At the ML-r²SCAN with HSE06 band edges level, ScIr2 on α-Ga2O3(0001) (remark: this method failed a lab check) shows an electron barrier of 0.26 eV. According to ML-r²SCAN with HSE06 band edges, the β-Ga2O3(100)–MoN interface (remark: this method failed a lab check) has an electron barrier of 0.48 eV. According to ML-r²SCAN with HSE06 band edges, the α-Ga2O3(11-20)–YAu interface (remark: this method failed a lab check) has an electron barrier of 0.36 eV. At the ML-r²SCAN with HSE06 band edges level, HfSn on β-Ga2O3(010) (remark: this method failed a lab check) shows an electron barrier of 0.07 eV. At the ML-r²SCAN with HSE06 band edges level, Ni4B3 on O-terminated diamond(001) (remark: this method failed a lab check) shows an electron barrier of 2.99 eV. According to ML-r²SCAN with HSE06 band edges, the AlGaN2(10-10)–Mg2La interface (remark: this method failed a lab check) has an electron barrier of 1.69 eV. According to ML-r²SCAN with HSE06 band edges, the c-BN(001)–PdGe interface (remark: this method failed a lab check) has an electron barrier of 3.26 eV. At the ML-r²SCAN with HSE06 band edges level, WB2 on α-Ga2O3(0001) (remark: this method failed a lab check) shows an electron barrier of 0.47 eV.